Machine-learning estimates, not calculations

crystal & theory & remark & ideal work of separation (W$_{sep}$) [J/m^2] \\
\hline
LaCu$_{2}$ (10$\bar{1}$1) covered by Mo (100) & ML-estimated r²SCAN+rVV10 & - & 3.1 \\
V$_{2}$AlC (10$\bar{1}$0) covered by Pa (110) & ML-estimated r²SCAN+rVV10 & - & 3.24 \\
orthorhombic CaSnO$_{3}$ (100) covered by AlP (110) & ML-estimated r²SCAN+rVV10 & - & 2.08 \\
tetragonal GeO$_{2}$ (110) covered by ScSi (111) & ML-estimated r²SCAN+rVV10 & this method failed a lab check: work of separation & 1.6 \\
MoC (10$\bar{1}$0) covered by ZrTe (10$\bar{1}$1) & ML-estimated r²SCAN+rVV10 & - & 3.24 \\
Si$_{3}$Ge (112) [diamond structure (110)] covered by Ca$_{3}$PN (110) & ML-estimated r²SCAN+rVV10 & - & 1.26 \\
YSi (010) covered by Ni$_{5}$Ge$_{3}$ (100) & ML-estimated r²SCAN+rVV10 & - & 3.16 \\
Pm-3m Ba3SnO(110) on P21/c LaTaO4(001) & ML-estimated r²SCAN+rVV10 & this method failed a lab check: work of separation & 1.09 \\
Fm-3m LiCl(100) on I4/mmm CaO2(001) & ML-estimated r²SCAN+rVV10 & - & 0.28 \\
C2/m Sc2Si2O7(110) on I41/amd HfSiO4(101) & ML-estimated r²SCAN+rVV10 & - & 1.22 \\
BaSi$_{2}$O$_{5}$ (100) covered by ZrSe$_{2}$ (0001) & ML-estimated r²SCAN+rVV10 & - & 0.23 \\
hexagonal La (0001) covered by Cu$_{3}$Al (001) & ML-estimated r²SCAN+rVV10 & - & 2.57 \\